| Formula | Space group | System | Functional | Result |
|---|---|---|---|---|
| Rh5NiY6 | Cmmm, No. 65 | neutral Ni monovacancy, Ni-rich | ML-r2SCAN meta-GGA | formation enthalpy 0.6 eV |
| PdCdSr3O6 | R-3c, No. 167 | - | ML-r2SCAN meta-GGA | static dielectric constant 13 |